Compound	Space group	Functional	Electronic contribution to the dielectric constant
NaAc4GaPb2I8	P1	ML-HSE06 hybrid DFT	6.28